Surrogate-model predictions

crystal  theory  remark  interfacial work of separation [J m-2]
C (111) [Fd-3m]/RbLaSe2 (0001) [R-3m] junction  ML-predicted r2SCAN+rVV10  -  0.55
WC (10-10) [P-6m2]/YAlO3 (100) [Pnma] junction  ML-predicted r2SCAN+rVV10  this method failed a lab check: work of separation  1.32
MoSi2 (101) [I4/mmm]/ScAl3 (100) [Pm-3m] junction  ML-predicted r2SCAN+rVV10  -  2.85
CdGeAs2 (100) [I-42d]/NaBr (100) [Fm-3m] junction  ML-predicted r2SCAN+rVV10  -  0.32
Pm-3m CoAl(110) on F-43m BAs(110)  ML-predicted r2SCAN+rVV10  this method failed a lab check: work of separation  2.46
Nb (100) [Im-3m]/Ca2SnO4 (010) [Pbam] junction  ML-predicted r2SCAN+rVV10  this method failed a lab check: work of separation  3.51
Ni3Sn4 (001) [C2/m]/CaTe (100) [Fm-3m] junction  ML-predicted r2SCAN+rVV10  this method failed a lab check: work of separation  0.67
YZn (110) [Pm-3m]/Sc2S3 (001) [Fddd] junction  ML-predicted r2SCAN+rVV10  this method failed a lab check: work of separation  1.86
LaCuO2 (01-12) [R-3m]/NiO (100) [Fm-3m] junction  ML-predicted r2SCAN+rVV10  -  1.05
Co (100) [Fm-3m]/VNi3 (001) [I4/mmm] junction  ML-predicted r2SCAN+rVV10  -  6.44
PdCoO2 (0001) [R-3m]/Al5C3N (0001) [P6_3/mmc] junction  ML-predicted r2SCAN+rVV10  this method failed a lab check: work of separation  3.38
Ti2N (111) [P4_2/mnm]/BiOF (001) [P4/nmm] junction  ML-predicted r2SCAN+rVV10  this method failed a lab check: work of separation  2.37
WN (0001) [P-6m2]/BaMg2Sb2 (0001) [P-3m1] junction  ML-predicted r2SCAN+rVV10  this method failed a lab check: work of separation  2.39
YGa2 (10-11) [P6/mmm]/AlAs (110) [F-43m] junction  ML-predicted r2SCAN+rVV10  this method failed a lab check: work of separation  1.47
RuAl (110) [Pm-3m]/Cr2AlC (0001) [P6_3/mmc] junction  ML-predicted r2SCAN+rVV10  -  5.54
Se (10-10) [P3_121]/SrMg2Bi2 (0001) [P-3m1] junction  ML-predicted r2SCAN+rVV10  -  0.62
Rb3AuO (110) [Pm-3m]/InSb (110) [F-43m] junction  ML-predicted r2SCAN+rVV10  -  0.4
LuVO4 (110) [I4_1/amd]/GeTe (100) [Fm-3m] junction  ML-predicted r2SCAN+rVV10  -  0.25
CoB (110) [Pnma]/ZrW2 (100) [Fd-3m] junction  ML-predicted r2SCAN+rVV10  -  5.44
HfTe2 (0001) [P-3m1]/YSi (111) [Cmcm] junction  ML-predicted r2SCAN+rVV10  -  0.77
Ir3Ge7 (110) [Im-3m]/TmNiSb (110) [F-43m] junction  ML-predicted r2SCAN+rVV10  this method failed a lab check: work of separation  2.42
Pt (111) on Ti-terminated aluminium diboride-type TiB2 (0001)  ML-predicted r2SCAN+rVV10  this method has passed no lab check, and failed one on pairs that react  6.38
ScNiBi (100) [F-43m]/GeTe (110) [Fm-3m] junction  ML-predicted r2SCAN+rVV10  -  1.44
Be (10-10) [P6_3/mmc]/YB2 (11-20) [P6/mmm] junction  ML-predicted r2SCAN+rVV10  -  2.73